Machine-learning estimates, not calculations

crystal	symmetry	case	functional	remark	result
3C-SiC	F$\bar{4}$3m	chlorine-sulfur pair (ClC–SC)	ML-estimated HSE	-	binding energy (positive if they attract) (Cl_C(+1) + S_C(+2) + e⁻ → Cl_C–S_C(+2)) -0.28 eV
monoclinic HfO$_{2}$	P2$_{1}$/c	tungsten-copper pair (W$_{Hf}$–Cu$_{i}$)	surrogate HSE	shallow levels aren't counted	transition level above valence band (0/-1) 4.86 eV
tetragonal ZrO$_{2}$	-	interstitial germanium (Ge$_{i}$) diffusion, q=0	ML-predicted HSE	-	migration barrier 1.21 eV
corundum (Al$_{2}$O$_{3}$)	-	iron-hafnium pair (FeAl–HfAl)	ML-HSE	-	binding energy (positive if they attract) (Fe_Al(0) + Hf_Al(+1) → Fe_Al–Hf_Al(+1)) 0.19 eV
bixbyite In$_{2}$O$_{3}$	-	sodium-zirconium pair (NaIn–ZrIn)	ML-predicted HSE	-	binding energy (positive if they attract) (Na_In(-2) + Zr_In(+1) → Na_In–Zr_In(-1)) 1.02 eV
diamond cubic Si	Fd-3m	C on Si's site next to O on Si's site	ML-predicted HSE	-	binding energy (positive if they attract) (C_Si(0) + O_Si(0) → C_Si–O_Si(0)) 1.15 eV
beta-Ga$_{2}$O$_{3}$	C2/m	silver-carbon pair (Ag$_{Ga}$–C$_{i}$)	surrogate HSE	shallow levels aren't counted	transition level above valence band (0/-1) 3.46 eV